Estimates, from a fitted model

Columns: ML-estimated Debye temperature Θ_D [kelvins]; ML-estimated room-temperature thermal conductivity [W/m·K]; ML-estimated indentation hardness [GPa]
Sr₂Ga₀.₁Fe₀.₉CoO₅.₈₉, 448 3.99 8
HfV₆Sn₆, 389 3.15 5.1
Cl₂I, 124 1.03 0.69
Si₃RhI, 302 5.3 6.7
YPt₃C₀.₁₈B₀.₈₂, 270 23.2 5.9
Na₂HfNiSb₃, 198 2.53 3.0
AgAuSe4 (P212121), 177 0.98 1.4
In₉Pd₁₃, 241 26.7 4.0
Gd2WPb2O8, 288 1.09 4.4
Ta₃RhPd₂N, 287 5.6 9
ScB₃.₉₅Ni₀.₀₅Os₃, 497 16.3 19
Zn₃Eu₃Co₆As₈, 272 5.5 4.7
KVCuSe4, 167 0.97 1.5
HfZr2TaGa, 255 13.1 7.0
MgTi₆AlC₄, 700 25.1 9
AgCoI₃, 114 0.61 1.0
Ca₃Co₂(SiO₄)₃, 728 6.2 15
Ba0.89Ir3.96Mn0.04Ge12, 250 3.99 6.7
Mo₁₀Ge₆C, 455 9.8 9